Surrogate-model predictions for possibly hypothetical materials.

silicon titanium potassium oxide glass (Ti/(Si+Ti+K) = 0.18, K/(Si+Ti+K) = 0.15) by ML-r²SCAN (remark: a learned potential made the glass) -> static dielectric constant 6.06
amorphous Si81H19 at 1.947 g/cm³ by ML-r²SCAN (remark: a learned potential made the glass) -> static dielectric constant 12.2
amorphous Co66Zr34 oxide by ML-r²SCAN (remark: a learned potential made the glass) -> static dielectric constant 17.8
zirconium magnesium titanium potassium oxide glass (Mg/(Zr+Mg+Ti+K) = 0.25, Ti/(Zr+Mg+Ti+K) = 0.14, K/(Zr+Mg+Ti+K) = 0.09) by ML-r²SCAN (remark: a learned potential made the glass) -> static dielectric constant 19.2